{"formula": "Na5Y2Si4O13F", "sg": "P21/m", "case": "Cl on F's site, in the growth that favours it most", "xc": "ML-r2SCAN with HSE06 band edges", "remark": "further charges may be stable", "formation energy for EF in the middle of the band gap [eV]": 0.71}
{"formula": "LiAgBi2S4", "sg": "P2/m", "case": "N on S's site, in the growth that favours it most", "xc": "ML-r2SCAN+rVV10 with HSE06 band edges", "remark": "further charges may be stable", "formation energy for EF in the middle of the band gap [eV]": 2.77}